Estimates, from a fitted model

For each compound: ML-estimated refractive index; ML-estimated shear modulus [GPa]; ML-estimated total thermal conductivity [W/(m K)]; ML-estimated enthalpy of formation [eV/atom]
Cu0.85Ag0.15Se2 | 3.50 22.8 7.1 -0.12
RbNa2Li4Cl3O2 | 1.60 21.9 1.48 -2.00
Cs3NaCoCl6 | 1.61 8.5 0.63 -1.92
(NF4)2SnCl6 | 1.61 4.37 0.95 -0.78
Eu(DyO2)3 | 1.95 65 4.06 -3.82
Te0.38Se0.62 | 4.03 13.9 1.46 -0.03
triclinic CaV2F12 (#2) | 1.53 13.2 1.47 -3.01
Br2CuO3Sb2 | 2.37 15.8 1.46 -1.08